Machine-learning estimates, not calculations

We ran estimated r²SCAN+rVV10 on WB(110) covered by Cu₃Au(111) (remark: this method has passed no lab check, and failed one on pairs that react) and found that its work of separation is 2.94 J/m².
When CdSnAs₂(110) on tetragonal GeO₂(100) is calculated with estimated r²SCAN+rVV10, the work of separation is 0.53 J/m².
We ran estimated r²SCAN+rVV10 on CuS(0001) on La₂GeI₂(0001) (remark: this method failed a lab check: work of separation) and found that its work of separation is 0.32 J/m².
We ran estimated r²SCAN+rVV10 on HfRu(110) on CaMg₂As₂(101̄1) (remark: this method failed a lab check: work of separation) and found that its work of separation is 1.35 J/m².
We ran estimated r²SCAN+rVV10 on P6/mmm YSi2(10-11) on Pm-3m SrHg(100) and found that its work of separation is 1.53 J/m².
When Nb(110) on SrMg₂Sb₂(0001) is calculated with estimated r²SCAN+rVV10 (remark: this method failed a lab check: work of separation), the work of separation is 1.61 J/m².
We ran estimated r²SCAN+rVV10 on Ti(101̄1) on SnS(100) (remark: this method failed a lab check: work of separation) and found that its work of separation is 2.7 J/m².
When Rb₂Te(110) on LiRhO₂(101̄4) is calculated with estimated r²SCAN+rVV10, the work of separation is 0.71 J/m².
We ran estimated r²SCAN+rVV10 on Li(110) on CuInS₂(101) (remark: this method failed a lab check: work of separation) and found that its work of separation is 1.94 J/m².
When P4/mmm TaRu(101) on Fd-3m Fe3O4(100) is calculated with estimated r²SCAN+rVV10, the work of separation is 3.4 J/m².
When NbGa₃(101) on InI(010) is calculated with estimated r²SCAN+rVV10 (remark: this method failed a lab check: work of separation), the work of separation is 0.94 J/m².
We ran estimated r²SCAN+rVV10 on Rb₂S₃(100) on CaCN₂(011̄2) and found that its work of separation is 0.45 J/m².
We ran estimated r²SCAN+rVV10 on I4/mmm TiAl3(001) on Pnma NaMgF3(010) (remark: this method failed a lab check: work of separation) and found that its work of separation is 1.01 J/m².
When TaNi₃(001) on PrNbO₄(221̄) is calculated with estimated r²SCAN+rVV10 (remark: this method failed a lab check: work of separation), the work of separation is 1.7 J/m².
We ran estimated r²SCAN+rVV10 on Hf₃Al₃C₅(0001) on Sr₂Nb₅O₉(001) and found that its work of separation is 2.11 J/m².
We ran estimated r²SCAN+rVV10 on Ru₇B₃(0001) on Li₃N(112̄0) (remark: this method failed a lab check: work of separation) and found that its work of separation is 3.35 J/m².
When HfW₂(111) on Cu₃Al(100) is calculated with estimated r²SCAN+rVV10, the work of separation is 4.24 J/m².
When P6/mmm YCu5(10-10) on Pm-3m Ni3Ge(100) is calculated with estimated r²SCAN+rVV10, the work of separation is 4 J/m².
We ran estimated r²SCAN+rVV10 on Ca(111) on Sr₂NI(0001) (remark: this method failed a lab check: work of separation) and found that its work of separation is 0.51 J/m².
We ran estimated r²SCAN+rVV10 on Fm-3m La(100) on F-43m GaP(100) (remark: this method failed a lab check: work of separation) and found that its work of separation is 3.69 J/m².
We ran estimated r²SCAN+rVV10 on Sb(0001) on LaAlO3(10−10) (rhombohedral perovskite structure) (remark: this method failed a lab check: a work of adhesion's change between two substrates) and found that its work of separation is 0.36 J/m².
When R-3m Bi4Se3(0001) on Fm-3m YH2(111) is calculated with estimated r²SCAN+rVV10, the work of separation is 1.36 J/m².
We ran estimated r²SCAN+rVV10 on Pd₇Se₄(010) on HfMo₂(100) and found that its work of separation is 4.24 J/m².
We ran estimated r²SCAN+rVV10 on Ir(100) on BaO₂(110) (remark: this method failed a lab check: work of separation) and found that its work of separation is 1.19 J/m².